Estimated by a model fitted to DFT

When Ag on Zn's site next to Si on O's site in crystalline InGaZnO4, with Ga and Zn ordered in rows is calculated with ML-HSE06 (remark: shallow levels aren't counted), the -1/-2 thermodynamic level below the CBM is 0.1 eV.

When the F_O-Cu_i pair in α-quartz SiO2 is calculated with ML-HSE06, the binding energy at E_F = the conduction band's bottom is 0.07 eV.

When the nearest-neighbour pair of Cl on the N sublattice and a vacancy left by a missing Al atom in wurtzite AlN (P63mc) is calculated with estimated HSE06, the charge-conserving binding energy for Cl_N(+2) + v_Al(0) → Cl_N–v_Al(+2) is 2.37 eV.

We ran ML-predicted HSE06 on interstitial copper diffusion in SiGe (F-43m) (ordered zinc-blende, charge -1) and found that its rate-limiting migration barrier is 0.69 eV.